Approximate values from a learned model for known or invented materials

We ran ML-r2SCAN on Hf₃Co₃Sb₄As₂ (P4̄2m, tetragonal) and found that its states at Fermi level with spin-orbit coupling is 0.341 per eV per atom.